{"compound": "LuSc2TcC4", "space_group": "Immm", "method": "ML-r²SCAN", "plasma frequency [eV]": 3.22}
{"compound": "Cd8O7Te", "space_group": "Fm-3m, No. 225", "method": "ML-r²SCAN", "plasma frequency [eV]": 0.90}
{"compound": "Y2Pt4Ga3Ge", "space_group": "Pmm2, No. 25", "method": "ML-r²SCAN", "plasma frequency [eV]": 4.30}
{"compound": "Tl2Bi2CN", "space_group": "Cmcm, No. 63", "method": "ML-r²SCAN", "plasma frequency [eV]": 4.27}
{"compound": "Mg2AgAu4Al", "space_group": "P4mm, No. 99", "method": "ML-r²SCAN", "plasma frequency [eV]": 7.50}
{"compound": "SiAg2Ge2Pt6Au", "space_group": "P4/nmm, No. 129", "method": "ML-r²SCAN", "plasma frequency [eV]": 4.97}
{"compound": "MgSb2Te2", "space_group": "P-3m1, No. 164", "method": "ML-r2SCAN+rVV10", "plasma frequency [eV]": 1.21}
{"compound": "PuSbSe", "space_group": "P4/nmm", "method": "ML-r2SCAN+rVV10", "plasma frequency [eV]": 3.04}
{"compound": "Pb5Te4Br", "space_group": "I4/m, No. 87", "method": "ML-r2SCAN+rVV10, from the Fermi surface", "mean plasma frequency [eV]": 3.17}
{"compound": "Al2Ru5SiB2", "space_group": "P4/mbm, No. 127", "method": "ML-r²SCAN", "plasma frequency [eV]": 4.20}
{"compound": "RbIr2Sb2", "space_group": "I4/mmm, No. 139", "method": "ML-r2SCAN+rVV10", "plasma frequency [eV]": 3.44}
{"compound": "Nb4Sc5Pd", "space_group": "P4/mmm, No. 123", "method": "ML-r²SCAN", "plasma frequency [eV]": 3.89}
{"compound": "Fe13Cu3", "space_group": "Amm2", "method": "ML-r²SCAN", "plasma frequency [eV]": 5.69}
{"compound": "Sc5TiPt6", "space_group": "C2/m, No. 12", "method": "ML-r²SCAN", "plasma frequency [eV]": 4.36}
{"compound": "HoV2IrAu4", "space_group": "Pmmm", "method": "ML-r²SCAN", "plasma frequency [eV]": 2.65}
{"compound": "Sc2AuGaC", "space_group": "P4/mmm, No. 123", "method": "ML-r²SCAN", "plasma frequency [eV]": 4.12}